Estimated by a model fitted to DFT

| crystal | symmetry | system | functional | pair binding energy for (S(Ge)-Zn(Ge))[0] from S(Ge)[+2] + Zn(Ge)[−2] (> 0 is attractive) [eV] |
|---|---|---|---|---|
| diamond-cubic Ge | Fd-3m | S on Ge's site next to Zn on Ge's site | ML-estimated DFT-HSE06 | 1.73 |